Rough figures, taken from calculations and perturbed at random

bixbyite In2O3 (Ia-3), Ge on In's site next to Ge on In's site | approximate HSE06 | binding energy (positive if they attract) (between neutral defects): -0.99 eV
ordered Hf0.5Zr0.5O2 (Pc), Al-La pair (Al_Zr–La_Hf), modeled as an ordered alloy | approximate HSE06 (remark: the host may rearrange around Al_Zr–La_Hf(+1); the host may rearrange around La_Hf(+1)) | binding energy (positive if they attract) (Al_Zr(0) + La_Hf(+1) → Al_Zr–La_Hf(+1)): 1.54 eV
α-quartz silicon dioxide, Ga-P pair (Ga_Si–P_Si) | approximate HSE06 | binding energy (positive if they attract) (Ga_Si(0) + P_Si(+1) → Ga_Si–P_Si(+1)): 0.27 eV
diamond cubic silicon (Fd-3m), In-Sn pair (In_Si–Sn_Si) | approximate HSE06 | binding energy (positive if they attract) (In_Si(0) + Sn_Si(0) → In_Si–Sn_Si(0)): 0.2 eV
β-gallia (C2/m), Ca-vacancy pair (Ca_Ga–V_O) | approximate HSE06 | binding energy (positive if they attract) (Ca_Ga(+1) + v_O(+2) → Ca_Ga–v_O(+3)): 0.26 eV
wurtzite gallium(III) nitride, gallium–nitrogen divacancy (V_Ga–V_N) | approximate HSE06 | binding energy (positive if they attract) (v_Ga(+1) + v_N(+2) → v_Ga–v_N(+3)): 1.97 eV
2H-tungsten diselenide (P63/mmc), O-vacancy pair (O_Se–V_W) | approximate HSE06 | binding energy (positive if they attract) (O_Se(0) + v_W(-1) → O_Se–v_W(-1)): 0.25 eV
CuAu-type In0.5Ga0.5As, S-S pair (S_As–S_As), modeled as an ordered alloy | approximate HSE06 | binding energy (positive if they attract) (S_As(+1) + S_As(+1) → S_As–S_As(+2)): -0.27 eV